A fitted model's guesses for known or invented materials.

compound  space group  functional  estimated band-gap energy [eV]
Ag₂InSbO₆  #66  ML-r2SCAN  0.12
AgAuIn₂Te₂Se₂  #5  ML-r2SCAN+rVV10  0.17
La3B3C  Cmcm  ML-r2SCAN+rVV10  0.00
La₃Zn₂Al₇  #166  ML-r2SCAN  0.00